Machine-learning estimates for real and hypothetical materials.

Crystal & Space group & System & Theory & Remark & Result \\
\hline
trigonal NbAgRb2O4 & P3, #143 & Rb-on-Ag antisite, at the chemical potential limit most favorable to the defect & ML-r2SCAN+rVV10 with HSE06 band edges & further charges may be stable & defect formation energy ΔH_D,q (q = 0, E_F = E_V) 0.64 eV \\
monoclinic Na2RbCs3H6 & C2/m, #12 & - & ML-HSE & - & predicted band-gap energy (incl. SOC) 3.53 eV \\